Learned estimates of DFT results for real and hypothetical materials

We ran ML-HSE06+D3 on AsS<sub>3</sub>Y (space group Pnma, no. 62) (remark: without LO-TO splitting) and found that its ω<sub>max</sub>(Γ) is 376 cm^-1.
We ran ML-r²SCAN on a neutral N vacancy in BN<sub>4</sub>Sc<sub>5</sub> (space group R-3m, no. 166) (N-rich) and found that its defect formation energy is 4.33 eV.
We ran ML-r2SCAN+rVV10 with HSE06 band edges on 1L-WS<sub>2</sub> contacted by rhodium ditelluride (remark: this method failed a lab check) and found that its n-type Schottky barrier height is 1.12 eV.
We ran ML-r2SCAN with HSE06 band edges on the 4H-SiC(000-1)–AuIn<sub>2</sub> interface (remark: this method failed a lab check) and found that its n-type Schottky barrier height is 2.32 eV.
When the tricalcium tungstate (001) [P2<sub>1</sub>/c]/germanium(100) [Fd-3m] interface, coincidence cell 3 is calculated with ML-r2SCAN+rVV10 with HSE06 band edges, the band offset VBM(Ca<sub>3</sub>WO<sub>6</sub>) − VBM(Ge) is -3.99 eV.
When CoGa<sub>2</sub>O<sub>4</sub>SrTi<sub>6</sub> (space group P4/mmm, no. 123) is calculated with ML-r2SCAN+U, the rigidity modulus is 73 GPa.
When amorphous Ni71Si29 is calculated with ML-r²SCAN (remark: a learned potential made the glass; the modulus is about 15% above a fully relaxed glass's), the Young's modulus E is 132 GPa.
We ran ML-r²SCAN on AsBi<sub>2</sub>Se<sub>2</sub> (space group C2/m, no. 12) and found that its CBM effective mass is 0.205 m_e.